compound	space group	functional	work function [eV]
(31-1) Ge3Mo2Re2 surface	#12	ML-r2SCAN	4.61